Estimates for ideal, clean interfaces

Calculations on Ta2Si(112) [I4/mcm] with a Cr3C(010) [Pnma] overlayer with ML-estimated r2SCAN+rVV10 yield a work of separation W_sep of 6.31 J/m².
Calculations on Rb2CaH4(001) [I4/mmm] with a LiO(10-12) [P63/mmc] overlayer with ML-estimated r2SCAN+rVV10 yield a work of separation W_sep of 0.68 J/m².
Calculations on CsO(010) [Immm] with a TbHg(100) [Pm-3m] overlayer with ML-estimated r2SCAN+rVV10 (remark: this method failed a lab check: work of separation) yield a work of separation W_sep of 2.23 J/m².
Calculations on CuTe(001) [Pmmn] with a HfH2(101) [I4/mmm] overlayer with ML-estimated r2SCAN+rVV10 yield a work of separation W_sep of 0.81 J/m².
With ML-estimated r2SCAN+rVV10, we obtain for Ccce AuSn4(001) on P4/mmm CoPt(001) a work of separation W_sep of 3 J/m².
Calculations on R-3m PdCoO2(01-12) on Fm-3m Pt(110) with ML-estimated r2SCAN+rVV10 yield a work of separation W_sep of 2.56 J/m².
With ML-estimated r2SCAN+rVV10, we obtain for La(110) [Fm-3m] with a HfB2(11-20) [P6/mmm] overlayer a work of separation W_sep of 3.5 J/m².
With ML-estimated r2SCAN+rVV10, we obtain for Zr2Ni(110) [I4/mcm] with a Cu(111) [Fm-3m] overlayer a work of separation W_sep of 3.46 J/m².
Calculations on Li2ZrF6(10-10) [P-31m] with a SiO2(01-11) [P3221] overlayer with ML-estimated r2SCAN+rVV10 yield a work of separation W_sep of 0.79 J/m².
Calculations on P63/mmc Ti2AlC(0001) on I4/mmm Ca2ZnN2(110) with ML-estimated r2SCAN+rVV10 (remark: this method failed a lab check: work of separation) yield a work of separation W_sep of 3.6 J/m².
With ML-estimated r2SCAN+rVV10, we obtain for P-421m BaS3(001) on P-1 Ca2V2O7(100) a work of separation W_sep of 0.69 J/m².
With ML-estimated r2SCAN+rVV10, we obtain for P4/ncc Sr3SiO5(101) on Cmcm CaSO4(100) a work of separation W_sep of 1.08 J/m².
Calculations on LiCl(100) [Fm-3m] with a MgAg(110) [Pm-3m] overlayer with ML-estimated r2SCAN+rVV10 (remark: this method failed a lab check: work of separation) yield a work of separation W_sep of 0.3 J/m².
With ML-estimated r2SCAN+rVV10, we obtain for Ti2O(01-11) [P-3m1] with a Ta2N(11-2-1) [P-31m] overlayer a work of separation W_sep of 4.33 J/m².
Calculations on C49-type TiSi2(010) covered by Cu(001) with ML-estimated r2SCAN+rVV10 (remark: this method has passed no lab check, and failed one on pairs that react) yield a work of separation W_sep of 3.14 J/m².
With ML-estimated r2SCAN+rVV10, we obtain for GaSe(0001) [P-6m2] with a WC(11-20) [P-6m2] overlayer (remark: this method failed a lab check: work of separation) a work of separation W_sep of 0.76 J/m².